Surrogate-model predictions

[ML-estimated HSE06] InGaZnO4 (P2/m), Ag_In-Co_i pair, an ordered alloy (remark: shallow levels aren't counted): (+2/+1) level measured from the valence band maximum = 0.16 eV
[surrogate HSE06] germanium, complex of the Fe_Ge substitutional defect and the Ge vacancy at nearest-neighbour separation: energy gain upon Fe_Ge(0) + v_Ge(-2) → Fe_Ge–v_Ge(-2) = 1.03 eV
[ML-predicted HSE06] silicon, single Fe interstitial paired with an extra Fe atom between lattice sites at nearest-neighbour distance (remark: shallow levels aren't counted): thermodynamic charge transition level (+2/+1) from the valence band = 0.39 eV
[estimated HSE06] monoclinic ZrO2 (P21/c), extra, interstitial Na atom beside Sb at a Zr site (remark: shallow levels aren't counted): location of ε(+2/0) above the valence band edge = 3.34 eV